Machine-learning estimates, not calculations

surrogate r2SCAN+rVV10 gives PdTe₂(0001) [P-3m1] deposited on CdBr₂(0001) [P6₃mc] [4H polytype] (remark: this method failed a lab check: work of separation) a separation work of 0.3 J m-2.
surrogate r2SCAN+rVV10 predicts that TmTl(100) [Pm-3m] deposited on VTc(111) [Pm-3m] has a separation work of 3.6 J m-2.
surrogate r2SCAN+rVV10 predicts that RbH(110) [Fm-3m] deposited on SiO₂(10-11) [P3₂21] has a separation work of 1.8 J m-2.
surrogate r2SCAN+rVV10 gives CuAu(101) on rock salt-structured TiN(001) (remark: this method has passed no lab check, and failed one on pairs that react) an ideal work of separation (W_sep) of 1.6 J m-2.
surrogate r2SCAN+rVV10 gives W₂B(001) [I4/mcm] deposited on K(100) [Im-3m] a separation work of 1.2 J m-2.
surrogate r2SCAN+rVV10 predicts that RhTe(10-11) [P6₃/mmc] deposited on MnS(100) [Fm-3m] (remark: this method failed a lab check: work of separation) has a separation work of 1.1 J m-2.
surrogate r2SCAN+rVV10 predicts that I4/mmm Mn2Au(001) on P4132 Ta3Al2C(100) has a separation work of 4 J m-2.
surrogate r2SCAN+rVV10 gives TeO₂(101) [P4₁2₁2] deposited on RbLaSe₂(10-14) [R-3m] a separation work of 0.7 J m-2.